Y3BeScS7 [P63, No. 173]
functional: ML-r2SCAN
energy of formation: -2.11 eV per atom